Surrogate-model predictions

ML-predicted r2SCAN+rVV10 run on Cmcm YSi(010) on Pm-3m HoTl(110) finished: separation work = 1.74 J/m^2